Estimated by a model fitted to DFT

film of yttrium(0001) on Sr-terminated strontium zirconate (101)
functional: ML-predicted r2SCAN+rVV10
remark: this method failed a lab check: a work of adhesion's change between two substrates
work of interfacial separation per unit area: 1.42 J m-2

Fm-3m Th(111) on Pnnm RuSb2(010)
functional: ML-predicted r2SCAN+rVV10
remark: this method failed a lab check: work of separation
interface separation energy: 2.46 J m-2